Q: What does ML-DFT-r2SCAN give for a (201)-oriented surface of Ca4 H6 O1 (P42/nmc)?
A: The ionization energy is 4.75 eV.

Task: estimate the ML-RPBE result for the (100) surface of GaSb (Cmcm).
Answer: surface energy σ 0.12 J m-2

Q: What does ML-DFT-r2SCAN give for an isolated In solute atom in copper (Cu) (Fm-3m)?
A: The impurity solution energy relative to its pure element is 0.38 eV.

Task: estimate the ML-DFT-r2SCAN result for Sn0.82Al0.18O1.91 glass (remark: a learned potential made the glass).
Answer: static k value 13.8

Q: What does ML-r2SCAN+rVV10 with HSE06 band edges give for orthorhombic ScAlN2(100) [wurtzite (11-20)] on tetragonal zinc fluoride (101), fit 2?
A: The valence band offset (film relative to the substrate) is 2.99 eV.

Q: What does ML-DFT-r2SCAN give for a neutral O-site vacancy in Ni5 O24 Sr15 (Pmmm) (under oxygen-rich conditions)?
A: The formation energy E_f is 0.61 eV.

Q: What does ML-r2SCAN+rVV10 give for C15H12F2N2Pt2 (P-1)?
A: The heat of formation is -0.11 eV/atom.

Q: What does ML-r2SCAN+rVV10 give for the cubic YMg(110)/rhombohedral KNdTe2(10-14) interface (remark: this method failed a lab check)?
A: The work of separation is 0.91 J m-2.

Q: What does ML-DFT-r2SCAN give for the crystalline Hf3WN4/alumina interface, with 2 O/nm² at the interface (remark: a learned potential made the glass; this method failed a lab check)?
A: The Φm,eff is 4.03 eV.

Task: estimate the ML-DFT-r2SCAN result for Cu2 Ga4 La3 (Cm).
Answer: heat of formation -0.56 eV/atom

Task: estimate the ML-r2SCAN+rVV10 result for Au1 S2 Se1 (P1).
Answer: heat of formation 0.07 eV/atom

Task: estimate the ML-r2SCAN+rVV10 with HSE06 band edges result for the interface between tin(100) and ceria(110).
Answer: n-type barrier height 0.84 eV

Task: estimate the ML-DFT-r2SCAN result for Ag2 Al1 Hf2 In1 Ni2 (P-4m2).
Answer: rigidity modulus 46.3 GPa

Task: estimate the ML-DFT-r2SCAN result for N1 Pt1 Ti2 (R-3m).
Answer: estimated bandgap 0.00 eV

Task: estimate the ML-DFT-r2SCAN result for Al8 Be2 O16 Si1 (R3m).
Answer: hole effective mass 5.3 mₑ

Q: What does ML-PBE0 give for Ho2TiO5 (C2/c)?
A: The static dielectric constant ε0 is 20.1.

Task: estimate the ML-r2SCAN+rVV10 result for the (112) surface of Sc2SnSe6 (P21/c).
Answer: ionization energy 5.60 eV

Q: What does ML-DFT-r2SCAN give for a dilute Mn solute in Zr (P63/mmc)?
A: The impurity solution energy relative to its pure element is 0.36 eV.

Q: What does ML-r2SCAN+rVV10 give for Al0.65Sc0.25La0.1O1.5 glass (remark: a learned potential made the glass)?
A: The ΔEf is -3.44 eV/atom.

Task: estimate the ML-r2SCAN+rVV10 result for CsIn7S9 (Pmmn).
Answer: hole effective mass 2.02 mₑ

Q: What does ML-DFT-HSE06 give for Cs12 Ge1 S24 Zn17 (C2)?
A: The estimated bandgap is 2.93 eV.

Task: estimate the ML-HSE06 + spin-orbit coupling result for the junction between Al0.3125Ga0.6875Sb and In0.75Al0.25As0.8125P0.1875, pseudomorphic on InAs(001) (remark: this method failed a lab check).
Answer: conduction band offset (second layer relative to the first layer) -0.80 eV

Task: estimate the ML-r2SCAN+rVV10 result for the silicon carbide (110) (F-43m)/trigonal BaMg2Sb2(0001) interface (remark: this method failed a lab check).
Answer: work of separation 1.48 J m-2

Q: What does ML-DFT-r2SCAN give for amorphous Co58P42 oxide (remark: a learned potential made the glass)?
A: The static k value is 8.7.